At the ML-r2SCAN+rVV10 level, a-In–Si–Te (16 at.% In, 40 at.% Si and 44 at.% Te) (remark: a learned potential made the glass) shows a Young's modulus (Y) of 32.5 GPa.
According to ML-r2SCAN+rVV10, a-Mg–In–Ge–Se (76 at.% Mg, 9 at.% In, 5 at.% Ge and 10 at.% Se) (remark: a learned potential made the glass) has a Young's modulus (Y) of 45.4 GPa.
According to ML-r2SCAN+rVV10, a-Sn–Se–S (17 at.% Sn, 45 at.% Se and 38 at.% S) (remark: a learned potential made the glass) has a Young's modulus (Y) of 14.9 GPa.
According to ML-r²SCAN, amorphous Co89B9Ni2 (remark: a learned potential made the glass; the modulus is about 15% above a fully relaxed glass's) has a Young's modulus (Y) of 159 GPa.